Estimates for ideal, clean interfaces

Ta (110) on top of fluorite-structured CoSi2 (111) by surrogate r2SCAN+rVV10 (remark: this method has passed no lab check, and failed one on pairs that react) -> separation work 4.37 J/m^2
hexagonal GaN (10-10) with a ZrNi3 (10-11) overlayer by surrogate r2SCAN+rVV10 (remark: this method failed a lab check: work of separation) -> ideal work of separation (W_sep) 2.78 J/m^2
Fd-3m YNi2(100) on R-3c Ni3C(11-23) by surrogate r2SCAN+rVV10 -> ideal work of separation (W_sep) 4.04 J/m^2
Ca2PI (0001) with a TiRu (110) overlayer by surrogate r2SCAN+rVV10 (remark: this method failed a lab check: work of separation) -> ideal work of separation (W_sep) 0.65 J/m^2
CoGa (110) with a WSi2 (001) overlayer by surrogate r2SCAN+rVV10 -> ideal work of separation (W_sep) 3.25 J/m^2
CaTi2O4 (001) with a NbAs (101) overlayer by surrogate r2SCAN+rVV10 -> ideal work of separation (W_sep) 1.87 J/m^2
LuN (100) with a Be (10-10) overlayer by surrogate r2SCAN+rVV10 (remark: this method failed a lab check: work of separation) -> ideal work of separation (W_sep) 1.72 J/m^2
Dy (10-11) with a Ta4AlC3 (0001) overlayer by surrogate r2SCAN+rVV10 -> ideal work of separation (W_sep) 3.14 J/m^2
TbHg (110) with a ThRh3 (111) overlayer by surrogate r2SCAN+rVV10 -> ideal work of separation (W_sep) 3.11 J/m^2
CdCN2 (01-12) with a Fe3Al2Si4 (010) overlayer by surrogate r2SCAN+rVV10 (remark: this method failed a lab check: work of separation) -> ideal work of separation (W_sep) 1.41 J/m^2
Ti3B4 (001) with a Hf (10-11) overlayer by surrogate r2SCAN+rVV10 -> ideal work of separation (W_sep) 3.21 J/m^2
Fm-3m PbTe(100) on P4/nmm BiOBr(001) by surrogate r2SCAN+rVV10 -> ideal work of separation (W_sep) 0.3 J/m^2
AuI (001) with a Ba2HfS4 (001) overlayer by surrogate r2SCAN+rVV10 -> ideal work of separation (W_sep) 0.28 J/m^2
LaS (100) with a FePt (100) overlayer by surrogate r2SCAN+rVV10 -> ideal work of separation (W_sep) 1.9 J/m^2
Pd (111) on top of berlinite-structured AlPO4 (10−12) by surrogate r2SCAN+rVV10 (remark: this method failed a lab check: a work of adhesion's change between two substrates) -> separation work 0.65 J/m^2
ScPO4 (100) with a BaMoO4 (101) overlayer by surrogate r2SCAN+rVV10 -> ideal work of separation (W_sep) 0.64 J/m^2
FePt (001) with a Li (110) overlayer by surrogate r2SCAN+rVV10 -> ideal work of separation (W_sep) 3.21 J/m^2
ScRh3 (111) with a tetragonal YSi2 (001) overlayer by surrogate r2SCAN+rVV10 -> ideal work of separation (W_sep) 3.86 J/m^2
Gd3BiO3 (001) with a GaSe (0001) (P6_3/mmc) overlayer by surrogate r2SCAN+rVV10 -> ideal work of separation (W_sep) 0.61 J/m^2
I41/a SrWO4(001) on P-43m Cu3NbSe4(100) by surrogate r2SCAN+rVV10 -> ideal work of separation (W_sep) 0.62 J/m^2
CdAs2 (100) with a CoGa (110) overlayer by surrogate r2SCAN+rVV10 (remark: this method failed a lab check: work of separation) -> ideal work of separation (W_sep) 1.54 J/m^2
Fd-3m Ag2MoO4(111) on Pnma Ca3SiO(110) by surrogate r2SCAN+rVV10 -> ideal work of separation (W_sep) 1.67 J/m^2
Ni2B (101) with a ScTe (10-10) overlayer by surrogate r2SCAN+rVV10 -> ideal work of separation (W_sep) 1.64 J/m^2
SnO2 (110) with a ScAlN2 (010) [wurtzite (10-10)] overlayer by surrogate r2SCAN+rVV10 -> ideal work of separation (W_sep) 1.75 J/m^2